Estimated by a model fitted to DFT

We ran ML-estimated r2SCAN+rVV10 on NdGa₂(0001) on top of Pt₃Si(111̄) and found that its work of separation is 3.7 J/m².

When Pm-3m TiRe(110) on Cmcm Fe3Al2Si4(010) is calculated with ML-estimated r2SCAN+rVV10, the work of separation is 4.21 J/m².

When CuAu(101)/MgF₂(110) is calculated with ML-estimated r2SCAN+rVV10 (remark: this method failed a lab check: a work of adhesion's change between two substrates), the work of separation is 0.56 J/m².

When AlTi₄N₃(0001) on top of FeNi₃(110) is calculated with ML-estimated r2SCAN+rVV10, the work of separation is 5.17 J/m².

We ran ML-estimated r2SCAN+rVV10 on Hf₃Si₂(111) on top of PtSn₂(111) and found that its work of separation is 2.4 J/m².

We ran ML-estimated r2SCAN+rVV10 on Pm-3m LaPd3(100) on Fm-3m CaS(100) (remark: this method failed a lab check: work of separation) and found that its work of separation is 1.43 J/m².

When Fm-3m TaC(100) on P63/mmc Ta2GaC(0001) is calculated with ML-estimated r2SCAN+rVV10, the work of separation is 4.01 J/m².

When I4/mcm Hf2Si(001) on Pm-3m VIr3(111) is calculated with ML-estimated r2SCAN+rVV10, the work of separation is 5.16 J/m².

When Mo₂GaC(0001) on top of LuRh₂(110) is calculated with ML-estimated r2SCAN+rVV10, the work of separation is 4.75 J/m².

We ran ML-estimated r2SCAN+rVV10 on Co₂MnGa(110) on top of Sn(110) and found that its work of separation is 2.31 J/m².

We ran ML-estimated r2SCAN+rVV10 on Ta₂AlC(0001) on top of FePt(100) and found that its work of separation is 5.6 J/m².

When HfB₂(0001) on top of NaO(0001) is calculated with ML-estimated r2SCAN+rVV10 (remark: this method failed a lab check: work of separation), the work of separation is 3.03 J/m².